Predictions of a model fitted to DFT for materials that may not exist (not simulated directly)

Compound, Symmetry, Case, Functional, Remark, Result
C₂H₃KCl₁₀O₃, P2₁/c, -, ML-r2SCAN + SOC, -, conduction-band spin splitting 0.0 meV
Al₃B, I4/mmm, -, ML-r2SCAN meta-GGA, -, interband part of Im ε(ω) at a photon energy of 1.5 eV 39.1
Fe₃Ga₂Au, Imma, -, ML-r2SCAN meta-GGA, -, energy gain of the FM state over the most stable alternative spin configuration 7 meV per magnetic atom
Cs₂InGeCl₆, I4/mmm, -, ML-r2SCAN+rVV10 shifted to the HSE06 gap, -, refractive index for 589 nm light polarised normal to the c axis 2.14
Fe2IrAl2, I4/mmm, -, ML-r2SCAN meta-GGA, -, volume-normalized absorption cross section of a small nanosphere in water (700–1350 nm) 5.84 μm²/μm³
CeFe₄Co₅Rh₁₂, P4/mmm, -, ML-r2SCAN meta-GGA, -, ρ × λ (best axis) 12.3 ×10⁻¹⁶ Ω m²
Fe₄Sn₄SbAsP₂, P1, -, ML-r2SCAN meta-GGA, -, stiffness coefficient c33 165 GPa
HfZrCu, Ima2, -, ML-r2SCAN meta-GGA, -, lowest Drude plasma frequency 2.55 eV
Li₂Zn₃F₈, C2/m, "Li-on-Zn antisite (Li_Zn), in the growth that favours it most", ML-r2SCAN with HSE06 band edges, further charges may be stable, formation energy E_f of the defect with charge +1 for a Fermi level at the top of the valence band 1.25 eV
osmium diboride (110) with a titanium(0001) overlayer, -, -, ML-r2SCAN+rVV10, this method failed a lab check, work of adhesion (capped at twice the metal surface energy) 5.0 J m-2
C₁₀H₈BrNO₂, P-1, -, ML-r2SCAN+rVV10 shifted to the HSE06 gap, -, optical constant n at 589 nm 1.90
trirutile-type magnesium tantalate, -, "H interstitial (Hᵢ), in the growth that favours it most", ML-r2SCAN with HSE06 band edges, further charges may be stable, formation energy E_f of the defect with charge -1 for a Fermi level at the top of the valence band 5.57 eV
interface of Ge₁₋ₓSnₓ (x = 0.0625) with AlₓGa₁₋ₓP (x = 0.3125) grown on AlP(001), -, -, ML-HSE06 + SOC, -, predicted band gap E_g of Al₀.₃₁₂₅Ga₀.₆₈₇₅P 2.13 eV
SeMgPb₆, P4/mmm, -, ML-r2SCAN meta-GGA, -, E 22.0 GPa
La₃GaSe₆(110), Cmc2₁, from the bulk band edges, ML-r2SCAN meta-GGA, -, CBM depth below vacuum 3.49 eV
Sr₂Ru₂Zn₁₅, R-3m, -, ML-r2SCAN meta-GGA, -, interband part of Im ε(ω) at a photon energy of 1 eV 57